Surrogate-model predictions

| Compound | Functional | Remark | W_sep [J/m²] |
|---|---|---|---|
| LuPd (100) grown on NiSi2 (111) | ML-estimated r2SCAN+rVV10 | - | 3.4 |
| TaB (001) grown on trigonal La2O3 (0001) | ML-estimated r2SCAN+rVV10 | this method failed a lab check: work of separation | 1.9 |
| NaF (100) grown on ZnIn2Te4 (100) | ML-estimated r2SCAN+rVV10 | - | 0.2 |
| Zn2PN3 (100) grown on K2Pt (110) | ML-estimated r2SCAN+rVV10 | - | 1 |
| Cmce Ba2PdF6(100) on Fm-3m NaCl(100) | ML-estimated r2SCAN+rVV10 | - | 0.4 |
| Cd (10-11) grown on KSmS2 (10-14) | ML-estimated r2SCAN+rVV10 | this method failed a lab check: work of separation | 0.7 |
| F-43m CdTe(110) on R-3m CdCN2(11-20) | ML-estimated r2SCAN+rVV10 | - | 0.4 |
| R-3m As(0001) on I4/mmm WSi2(110) | ML-estimated r2SCAN+rVV10 | - | 1.4 |